Estimated by a model fitted to DFT

We ran ML-r2SCAN+rVV10 on P4/mmm TiAlN2(001) [rock salt (100)] on R3m CsGeI3(11-20) (remark: this method failed a lab check: work of separation) and found that its interface separation energy is 0.6 J m-2.
When CaMg₂As₂ (0001) covered by Y₄C₅ (110) is calculated with ML-r2SCAN+rVV10 (remark: this method failed a lab check: work of separation), the interface separation energy is 1.12 J m-2.
When LaCuO₃ (01-12) covered by CoSi₂ (110) is calculated with ML-r2SCAN+rVV10, the interface separation energy is 4.64 J m-2.
When Au(001) on TiC(110) (rock salt structure) is calculated with ML-r2SCAN+rVV10 (remark: this method has passed no lab check, and failed one on pairs that react), the work of interfacial separation per unit area is 2.86 J m-2.
When SrTiN₂ (001) covered by MnPt (001) is calculated with ML-r2SCAN+rVV10 (remark: this method failed a lab check: work of separation), the interface separation energy is 1.64 J m-2.
When CaMg₂Bi₂ (0001) covered by cubic ZrO₂ (111) is calculated with ML-r2SCAN+rVV10, the interface separation energy is 0.82 J m-2.
We ran ML-r2SCAN+rVV10 on HgCdO₂ (010) covered by InGaO₃ (10-10) and found that its interface separation energy is 0.97 J m-2.
When R-3c IrF3(01-12) on P21/c TaON(100) is calculated with ML-r2SCAN+rVV10, the interface separation energy is 2.17 J m-2.